K2LaZn2Ga7P10(11-20) (R3m, #160) by ML-r²SCAN+rVV10 -> specific surface energy 0.89 J m⁻²
Cu3Co3Se8(10-14) (R-3m, #166) by ML-r2SCAN -> specific surface energy 0.60 J m⁻²
NiMnAs2O7(110) (Pm, #6) by ML-r²SCAN+U -> specific surface energy 0.62 J m⁻²
ordered Cs0.4K0.6Te4As2(011) (Pmma, #51) by ML-r²SCAN+rVV10 -> specific surface energy 0.28 J m⁻²
V2IrC(10-11) (R-3m, #166) by ML-r²SCAN+rVV10 -> specific surface energy 3.02 J m⁻²
YZn3Si(112) (I4mm, #107) by ML-PBEsol -> specific surface energy 1.24 J m⁻²
RuMg2 (P4/n), (001) surface by ML-r2SCAN -> specific surface energy 0.91 J m⁻²
CuCr3S6(0001) (R-3, #148) by ML-r2SCAN -> specific surface energy 0.39 J m⁻²
Co3Zn2Ga3(312) (C2/m, #12) by ML-r²SCAN+rVV10 -> specific surface energy 1.61 J m⁻²
MgCo6Ga5 (Immm), (130) surface by ML-r2SCAN -> specific surface energy 1.80 J m⁻²
AlMgZn2(111) (Fm-3m, #225) by ML-r2SCAN -> specific surface energy 0.79 J m⁻²
HoMgGa(001) (I41/a, #88) by ML-r2SCAN -> specific surface energy 1.25 J m⁻²
TbIn4Ag (F-43m), (110) surface by ML-r2SCAN -> specific surface energy 0.65 J m⁻²
Pd3Ni(101) (I4/mcm, #140) by ML-r²SCAN+rVV10 -> specific surface energy 2.02 J m⁻²
magnesium polonide(110) (Pnnm, #58) by ML-r2SCAN -> specific surface energy 0.24 J m⁻²
Fe4Bi2O9(110) (P1, #1) by ML-r2SCAN -> specific surface energy 0.84 J m⁻²